compound  space group  system  functional  remark  result
monoclinic Sn3Pb9Se4S8  Pm  antisite S on the Se sublattice  ML-r²SCAN+rVV10 with HSE06 band edges  further charges may be stable  acceptor ionization energy (1-/0) 0.99 eV
Tl2PbFe(PO2)6  Fmmm  -  ML-r²SCAN and HSE06  -  static εr 12.0
I-4 Cu2ZnGeTe4(001) deposited on P-6m2 NbN(10-10)  -  -  ML-r²SCAN+rVV10  this method failed a lab check  work of separation 0.90 J m-2
Ir(001) on PbO(001)  -  -  ML-r²SCAN+rVV10 with HSE06 band edges  -  Schottky barrier Φn 0.89 eV
orthorhombic PAs2  Pbam  -  ML-r²SCAN+rVV10  -  r2SCAN-BTE orientationally averaged lattice thermal conductivity at room temperature in the isotopically pure limit 9.3 W/(m·K)
SrB2TeO6  Cc  -  ML-r²SCAN  -  estimated band-gap energy 4.27 eV
BaTaAsO6  P312  -  ML-HSE06  -  estimated band-gap energy 4.11 eV
monoclinic NaAl(PO4)F  C2/m  -  ML-r²SCAN  -  ε_elec from r2SCAN 2.45
Rh(111) on AlN(10−10) (wurtzite structure)  -  -  ML-r²SCAN+rVV10  this method failed a lab check  work of separation 2.76 J m-2
tetragonal Ta2Ir5AlGa2  P4/mbm  (110) surface plane  ML-RPBE  -  E_ads(O) from RPBE -0.94 eV
MnNiBi4O7  Fddd  Cu on Bi's site, in the growth that favours it most  ML-r²SCAN with HSE06 band edges  further charges may be stable  defect formation energy at mid-gap 0.95 eV
VSe2/PtTe2 monolayer junction  -  -  ML-r²SCAN+rVV10 with HSE06 band edges  this method failed a lab check  Schottky barrier Φn 0.83 eV